These calculated values have been blurred a little, so none is exact.

What does approximate r2SCAN give for the top of the highest hop in which the guest moves of O-vacancy-assisted migration of O-site C in tetragonal SnO$_2$ (stannic oxide) (P4$_2$/mnm, rutile, neutral, unpaired electrons: 2) (remark: At the lowest form or the saddle a carrier is only weakly bound, and spreads over much of the supercell)? about 1.58 eV.
Using approximate HSE06, we find that the top of the highest hop in which the guest moves for O-vacancy-assisted migration of O-site S in orthorhombic HfO$_2$ (hafnium dioxide) (Pca2$_1$, polar orthorhombic, +2 charge state) is 0.1 eV.
Our approximate HSE06 estimate of the top of the highest hop in which the guest moves for Ga-vacancy-assisted migration of Ga-site Sc in cubic GaAs (gallium(III) arsenide) (F$\bar{4}$3m, zinc-blende, -3 charge state) is 0.93 eV.
For Ir-vacancy-assisted migration of Ir-site Sn in cubic Ir (iridium) (Fm$\bar{3}$m, fcc), the top of the highest hop in which the guest moves at the approximate r2SCAN level of theory is about 1.0 eV.
